Estimated by a model fitted to DFT

[surrogate HSE] In2O3 (Ia-3, No. 206), interstitial I diffusion, bixbyite, q=-1: migration barrier = 1.63 eV
[ML-r²SCAN] Si, migration of the Se_Si–V_Si pair, q=-1: migration barrier = 1.67 eV
[ML-estimated r²SCAN] BN (P63/mmc), La migration by the interstitial mechanism, hexagonal, charge +1: migration barrier = 0.4 eV
[ML-HSE] Al2O3 (C2/m, No. 12), interstitial Mo diffusion, θ-phase, q=+3: migration barrier = 1.73 eV
[ML-r²SCAN] TiO2 (I41/amd, No. 141), migration of the Ta_Ti–V_Ti pair, anatase, q=-3: migration barrier = 2.71 eV
[surrogate r²SCAN] AlAs, interstitial Ta diffusion, q=+4: migration barrier = 1.86 eV
[surrogate r²SCAN] TiN, migration of the Cu_N–V_N pair: migration barrier = 3.47 eV